ML-DFT-r2SCAN predicts that the (103) surface of InCoNi in Imma has a surface energy γ of 1.43 J m⁻².
an ML model of a dielectric-dependent hybrid with spin–orbit coupling predicts that β-Al1.5In0.5O3/β-Al1.25Ga0.75O3 on β-Ga2O3(−201) (remark: this method failed a lab check) has a VBO (first layer − the second layer) of 0.23 eV.
ML-r2SCAN+rVV10 gives glassy SiSbSe (atomic ratio Si:Sb:Se = 53:7:40) (remark: a learned potential made the glass) a ρ of 3.42 g/cm^3.
ML-DFT-r2SCAN predicts that a neutral Ge vacancy (V_Ge) in Mo4Ca7Ge6 in No. 12 (Ge-rich) has a formation energy of 2.78 eV.
ML-r2SCAN+rVV10 gives W as a dilute alloying solute in Bi in No. 166 an enthalpy of dissolution of the solute from its elemental form of 3.96 eV.
ML-DFT-HSE06 predicts that a (110) slab of CaF2 in No. 136 (from the bulk band edges) has an E_vac − E_VBM of 10.33 eV.
ML-r2SCAN+rVV10 predicts that K2SnTe4Se in No. 14 (temperature: 300) has an isotropic average of the lattice thermal conductivity tensor at 300 K without isotopic disorder (phonon Boltzmann equation, r2SCAN meta-GGA) of 0.43 W/m-K.
ML-DFT-HSE06 predicts that glassy Si33.95Ta1.06Sc0.35O51.7N12.93 (remark: a learned potential made the glass) has a predicted energy gap including band tails of 4.28 eV.
ML-DFT-r2SCAN predicts that a (111) slab of Sr2RhCu3 in No. 69 has a surface energy γ of 0.82 J m⁻².
ML-GW (G₀W₀@r2SCAN) gives LiMgV2O6(OH) in Ama2 a predicted E_gap of 5.90 eV.
ML-DFT-r2SCAN gives a (011) slab of CaIrZn2 in No. 63 a vacuum work function of 3.27 eV.
ML-DFT-r2SCAN predicts that CaSn5 in No. 10 has a predicted E_gap of 0.00 eV.
an ML model of a dielectric-dependent hybrid with spin–orbit coupling gives LaInO3/BaSnO3 (substrate: Ba0.5Ca0.5Zr0.5Hf0.5O3(001)) (remark: this method failed a lab check) a VBO (first layer − the second layer) of 0.63 eV.
ML-DFT-r2SCAN gives a neutral Ti vacancy (V_Ti) in Ti3Si in No. 163 (Ti-rich) a formation energy of 2.19 eV.
ML-r2SCAN+rVV10 with HSE06 band edges gives a rhombohedral NaTlO2(10-11)/cubic SrTiO3(110) heterostructure a VBO (film − the substrate) of -0.32 eV.
ML-r2SCAN+rVV10 predicts that Y6HfS8 in No. 225 has a rigidity modulus of 54 GPa.
ML-HSE06 with spin–orbit coupling predicts that InGaAs (25% In)/GaAsSb (37.5% Sb) (substrate: In0.375Al0.625As(001)) (remark: this method failed a lab check) has a VBO (first layer − the second layer) of -0.30 eV.
ML-DFT-r2SCAN gives a (001) slab of K2AgP in No. 63 an E_vac − E_VBM of 2.38 eV.
ML-r2SCAN+rVV10 gives glassy Si27Ca9.5O63.5 (remark: a learned potential made the glass) a ρ of 2.52 g/cm^3.
ML-r2SCAN+rVV10 predicts that LiHgCl3 in No. 36 has an average electron effective mass of 0.53 mₑ.
ML-r2SCAN+rVV10 gives SrPbCl4 in No. 141 a formation energy of -2.21 eV per atom.
ML-r2SCAN with HSE06 band edges predicts that Se on the Zn site (Se_Zn) in CoZn3Se4 in No. 215 (remark: further charges may be stable) has a (1+/0) level relative to the valence band maximum of 0.59 eV.
ML-r2SCAN+rVV10 predicts that a (001) slab of Y2TeO6 in No. 19 has an E_vac − E_VBM of 6.17 eV.
ML-r2SCAN+rVV10 predicts that glassy In20.6Zn13.5Mg10.8O55.2 (remark: a learned potential made the glass) has a Young's modulus E of 108 GPa.
ML-r2SCAN+rVV10 predicts that Cs4Ti3Te14 in No. 15 has a m_h* of 1.44 mₑ.
ML-r2SCAN+rVV10 with HSE06 band edges predicts that Cu3Au(111) in contact with MoO3(100) has an electron injection barrier of 0.38 eV.
ML-r2SCAN+rVV10 with HSE06 band edges predicts that a Cu3Au(111) contact to 1L-antimonene (remark: this method failed a lab check) has an electron injection barrier of 0.71 eV.
ML-vdW-DF3-opt2 gives Sb2Te2S in R-3m a predicted E_gap of 0.04 eV.
ML-DFT-r2SCAN gives Cu2Ni2Pd in No. 127 a formation energy of 0.05 eV per atom.
ML-DFT-r2SCAN predicts that Ba2Al5AtC2O8 in No. 225 has a compression modulus of 112 GPa.
ML-r2SCAN+U predicts that Fr2AgAlF6 in No. 156 has a predicted E_gap of 4.01 eV.
ML-DFT-r2SCAN gives the Ru3La–SiO2 interface (remark: a learned potential made the glass) a work of adhesion W_ad for rigid separation of 1.60 J m⁻².